Every entry in this file is a machine-learned estimate of what the listed functional would return, not a calculated or measured result. Some random noise has been added.

For a layer of Ir(001) on a substrate of YVO4(100) (zircon structure) with S at a dose of 1.1e15 cm^-2 sandwiched between them (remark: this method failed a lab check: a work of adhesion's change between two substrates), we find the ML-predicted r2SCAN+rVV10 impurity-modified work of separation to be 0.4 J/m².
What does ML-predicted r2SCAN give for the dopant segregation energy of one B atom in place of a host Si atom at the interface of Si(001) with an overlayer of amorphous AlO1.29N0.14 (remark: an idealized interface; a learned potential made the glass)? -0.8 eV.
For Sb(0001) on Sr-ended cubic perovskite-type SrMoO3(001) with S impurities at 3.2e14 cm⁻² where the two meet (remark: this method has passed no lab check, and failed one on pairs that react), we find the ML-predicted r2SCAN+rVV10 separation energy per unit area (after relaxation, impurity kept on the side that minimizes the energy) to be about 0.8 J/m².
Q: What is the ML-predicted HSE06 pair dissociation energy (energy needed to split the neutral pair into isolated neutral defects) for substitutional As on the Se site immediately neighbouring the O adatom in monolayer MoSe2? A: 1.7 eV.
The association energy (energy released on pairing, with all species neutral) for one Zn atom adsorbed on the sheet in the first coordination shell of the Zn adatom in monolayer MoS2, according to ML-predicted HSE06, is about 1.7 eV.
The ML-predicted r2SCAN value of the relaxed work of separation for the Sb(0001)/RuB2(110) (ruthenium diboride structure) interface with Al at 5.3 atoms per nm² (remark: not checked against measurements) is about 0.9 J/m2.
The ML-predicted r2SCAN prediction for the segregation energy (final minus initial energy as the dopant leaves the semiconductor interior for the best interface site) of the In-on-Si substitution located at the Si(001)/Ti3Au boundary (remark: an idealized interface) is -1.3 eV.
Question: For C occupying one Te site and one Sb atom in place of a host Te atom on neighbouring sites in ZnTe, what is the binding energy (drop in energy from two distant neutral defects to one neutral pair) in ML-predicted HSE06? Answer: about -0.2 eV.
ML-predicted HSE06 | a defect pair in CeO2 (Fm-3m) with the Sc_i defect next to the P_O substitutional defect | pair dissociation energy (energy needed to split the neutral pair into isolated neutral defects) | about 2.2 eV
The table lists the ML-predicted r2SCAN segregation energy per dopant atom for an interstitial Ag atom at the boundary between Ge(001) and a film of Mo3Ge (remark: an idealized interface) as -2.2 eV.
For a system consisting of Cu(001) on MgF2(110) (rutile structure) with 1/3 ML of S where the two meet (remark: not checked against measurements), the ML-predicted r2SCAN relaxed adhesion energy (work per area to split the interface, minimized over which surface keeps the impurity) is 0.03 J/m2.
